Approximate values from a learned model for known or invented materials.

1. La2Sb on 3C-SiC(001): ML-r²SCAN interfacial energy 1.4 J m-2